Estimated by a model fitted to DFT

Task: estimate the ML-r²SCAN result for diffusion of interstitial Cr in GeO2 in P4_2/mnm, No. 136 (rutile, q = +3).
Answer: migration barrier 1.74 eV

Task: estimate the ML-HSE result for a C_O-Si_Zr pair in HfZrO4 in Pc, No. 7 (alloy in an ordered configuration).
Answer: association energy (positive if bound) for (C_O–Si_Zr)^2- formed from C_O^2- + Si_Zr^0 1 eV

Q: What does estimated HSE give for a Cl_C-S_C pair in 4H-SiC (remark: shallow levels aren't counted)?
A: The transition level (3+/4+) above E_v is 1.08 eV.

Task: estimate the estimated r²SCAN result for Be migration by the interstitial mechanism in BAs in F-43m (zinc-blende, charge +2).
Answer: migration barrier 1.09 eV

Task: estimate the ML-estimated HSE result for a Zr_Hf-Co_i pair in monoclinic HfO2.
Answer: association energy (positive if bound) for (Zr_Hf–Co_i)^1- formed from Zr_Hf^0 + Co_i^1- 0.19 eV

Q: What does ML-predicted HSE give for Sc on Al's site next to a vacancy of O in alpha-Al2O3 in R-3c?
A: The association energy (positive if bound) for E_F at midgap is 0.56 eV.

Q: What does ML-HSE give for a Ba_Ga-O_i pair in wurtzite GaN in P6_3mc, No. 186?
A: The association energy (positive if bound) for (Ba_Ga–O_i)^0 formed from Ba_Ga^0 + O_i^0 is 0.96 eV.

Task: estimate the ML-HSE result for a S_O-Y_In pair in bixbyite In2O3 in Ia-3, No. 206.
Answer: association energy (positive if bound) for (S_O–Y_In)^4+ formed from S_O^4+ + Y_In^0 0.12 eV

Task: estimate the surrogate HSE result for Ca on Ga's site next to W on In's site in InGaZnO4 in P2/m (an ordered alloy) (remark: shallow levels aren't counted).
Answer: double donor level (1+/2+) above E_v 2.36 eV

Q: What does surrogate HSE give for a P_Al-Va_Al pair in wurtzite AlN in P6_3mc, No. 186?
A: The association energy (positive if bound) for (P_Al–Va_Al)^3- formed from P_Al^0 + Va_Al^3- is 0.81 eV.

Q: What does surrogate r²SCAN give for vacancy-assisted diffusion of substitutional N on F sites in CaF2 in Fm-3m, No. 225 (fluorite-type, q = -1)?
A: The migration barrier is 1.51 eV.

Q: What does ML-HSE give for a Sc_C-Sn_C pair in C in Fd-3m, No. 227?
A: The association energy (positive if bound) for neutral pair from neutral constituents is 1.64 eV.

Task: estimate the ML-estimated HSE result for C on Si's site next to interstitial H in Si2N2O in Cmc21.
Answer: association energy (positive if bound) for (C_Si–H_i)^1+ formed from C_Si^0 + H_i^1+ 1.04 eV